Properties predicted by machine learning for known or invented materials.

compound	space group	method	effective hole mass [m_0]
triclinic C₁₀H₅F₃N₄S	P-1, no. 2	ML-r2SCAN+rVV10	6.6
triclinic Rb₂H₇P₃O₉	P-1, no. 2	ML-r2SCAN	16.8